A fitted model's guesses for known or invented materials:

Calculations on Ni75Cu6Si19 metallic glass (at.%) with ML-r2SCAN (remark: a learned potential made the glass; the modulus is about 15% above a fully relaxed glass's) yield a Young's modulus of 125 GPa.
With ML-r2SCAN+rVV10, we obtain for amorphous Si75H7N10Ga8 at 1.474 g/cm³ (remark: a learned potential made the glass) a Young's modulus of 49 GPa.
With ML-r2SCAN+rVV10, we obtain for amorphous Ta87Zr8Si5 oxide (remark: a learned potential made the glass) a Young's modulus of 92 GPa.
With ML-r2SCAN+rVV10, we obtain for a-SiO2–Bi2O3–TiO2 (81.3 mol% SiO2, 9.9 mol% Bi2O3, 8.8 mol% TiO2) (remark: a learned potential made the glass) a Young's modulus of 57 GPa.
With ML-r2SCAN+rVV10, we obtain for amorphous O59Al32Zr9 at 2.629 g/cm³ (remark: a learned potential made the glass) a Young's modulus of 197 GPa.
With ML-r2SCAN+rVV10, we obtain for amorphous Al69Hf28Mg3 oxide (remark: a learned potential made the glass) a Young's modulus of 155 GPa.
With ML-r2SCAN, we obtain for Ni72Ir12P16 metallic glass (at.%) (remark: a learned potential made the glass; the modulus is about 15% above a fully relaxed glass's) a Young's modulus of 123 GPa.
With ML-r2SCAN+rVV10, we obtain for amorphous Hf63La30Si7 oxide (remark: a learned potential made the glass) a Young's modulus of 115 GPa.
Calculations on a-Zr67C24O9 (at.%, 2.424 g/cm3) with ML-r2SCAN+rVV10 (remark: a learned potential made the glass) yield a Young's modulus of 133 GPa.
With ML-r2SCAN, we obtain for Fe66Ta16W6P12 metallic glass (at.%) (remark: a learned potential made the glass; the modulus is about 15% above a fully relaxed glass's) a Young's modulus of 158 GPa.
Calculations on a-Ta2O5–SiO2 (39.9 mol% Ta2O5, 60.1 mol% SiO2) with ML-r2SCAN+rVV10 (remark: a learned potential made the glass) yield a Young's modulus of 76 GPa.
With ML-r2SCAN+rVV10, we obtain for amorphous Si17Ga10Se73 (remark: a learned potential made the glass) a Young's modulus of 15 GPa.
With ML-r2SCAN+rVV10, we obtain for a-Ge24Sb6Te21Se49 (at.%) (remark: a learned potential made the glass) a Young's modulus of 17 GPa.
Calculations on a-HfO2–ZrO2–Nb2O5 (72.3 mol% HfO2, 21.3 mol% ZrO2, 6.4 mol% Nb2O5) with ML-r2SCAN+rVV10 (remark: a learned potential made the glass) yield a Young's modulus of 140 GPa.
Calculations on amorphous Ti79Mg21 oxide with ML-r2SCAN+rVV10 (remark: a learned potential made the glass) yield a Young's modulus of 124 GPa.
With ML-r2SCAN+rVV10, we obtain for amorphous Ag17Te49Se34 (remark: a learned potential made the glass) a Young's modulus of 26 GPa.
Calculations on a-BaO–Ta2O5 (72.6 mol% BaO, 27.4 mol% Ta2O5) with ML-r2SCAN+rVV10 (remark: a learned potential made the glass) yield a Young's modulus of 49 GPa.
With ML-r2SCAN+rVV10, we obtain for amorphous Ta65S35 oxide (remark: a learned potential made the glass) a Young's modulus of 71 GPa.
With ML-r2SCAN+rVV10, we obtain for a-CaO–Al2O3–TiO2 (77.4 mol% CaO, 19 mol% Al2O3, 3.6 mol% TiO2) (remark: a learned potential made the glass) a Young's modulus of 82 GPa.
Calculations on a-B2O3–SiO2–ZrO2–MgO (34.2 mol% B2O3, 43 mol% SiO2, 13.4 mol% ZrO2, 9.4 mol% MgO) with ML-r2SCAN+rVV10 (remark: a learned potential made the glass) yield a Young's modulus of 49 GPa.
With ML-r2SCAN+rVV10, we obtain for a-SiO2–GeO2 (67 mol% SiO2, 33 mol% GeO2) (remark: a learned potential made the glass) a Young's modulus of 60 GPa.
With ML-r2SCAN+rVV10, we obtain for a-Ga2O3–SiO2 (47.1 mol% Ga2O3, 52.9 mol% SiO2) (remark: a learned potential made the glass) a Young's modulus of 82 GPa.
With ML-r2SCAN+rVV10, we obtain for a-Nb44Ge21As35 (at.%) (remark: a learned potential made the glass) a Young's modulus of 102 GPa.
With ML-r2SCAN, we obtain for Co46Fe35Si5B14 metallic glass (at.%) (remark: a learned potential made the glass; the modulus is about 15% above a fully relaxed glass's) a Young's modulus of 170 GPa.
With ML-r2SCAN+rVV10, we obtain for a-Hf0.7Al0.25Si0.05O1.16N0.47 (remark: a learned potential made the glass) a Young's modulus of 161 GPa.
With ML-r2SCAN+rVV10, we obtain for a-B49H25N26 (2.650 g/cm3) (remark: a learned potential made the glass) a Young's modulus of 420 GPa.
Calculations on a-Si62N38 (2.440 g/cm3) with ML-r2SCAN+rVV10 (remark: a learned potential made the glass) yield a Young's modulus of 156 GPa.
Calculations on Ni43Ta14W11P32 metallic glass (at.%) with ML-r2SCAN (remark: a learned potential made the glass; the modulus is about 15% above a fully relaxed glass's) yield a Young's modulus of 157 GPa.
With ML-r2SCAN+rVV10, we obtain for a-Ta2O5–HfO2–Sc2O3 (38.8 mol% Ta2O5, 56.1 mol% HfO2, 5 mol% Sc2O3) (remark: a learned potential made the glass) a Young's modulus of 113 GPa.
Calculations on amorphous Fe73Sr12Ni8W7 with ML-r2SCAN (remark: a learned potential made the glass; the modulus is about 15% above a fully relaxed glass's) yield a Young's modulus of 86 GPa.
With ML-r2SCAN+rVV10, we obtain for amorphous Ge27S17Se41Te15 (remark: a learned potential made the glass) a Young's modulus of 15 GPa.
With ML-r2SCAN+rVV10, we obtain for amorphous C39B25Bi22Al14 oxide (remark: a learned potential made the glass) a Young's modulus of 45 GPa.